Task: estimate the ML-r2SCAN result for NiZrRhCu [F-43m].
Answer: imaginary part of the interband dielectric function at 0.75 eV 57

Q: What does ML-r2SCAN give for lanthanum disilicide (LaSi₂) [P422]?
A: The imaginary part of the interband dielectric function at 0.75 eV is 48.0.

Q: What does ML-r2SCAN give for La₈RuPd₂N [P2/m]?
A: The imaginary part of the interband dielectric function at 0.75 eV is 40.7.

Task: estimate the ML-r2SCAN result for AsTa₄Se₈ [F-43m].
Answer: imaginary part of the interband dielectric function at 0.75 eV 9.6

Q: What does ML-r2SCAN give for LaAgZnIn₂ [P-3m1]?
A: The imaginary part of the interband dielectric function at 0.75 eV is 33.8.

Q: What does ML-r2SCAN give for Nb3LaZn4 [P4/mmm]?
A: The imaginary part of the interband dielectric function at 0.75 eV is 43.6.

Task: estimate the ML-r2SCAN result for SrAu₂P₄ [R-3].
Answer: imaginary part of the interband dielectric function at 0.75 eV 1.21

Q: What does ML-r2SCAN give for Y5Ir6Ru4 [Fmmm]?
A: The imaginary part of the interband dielectric function at 0.75 eV is 66.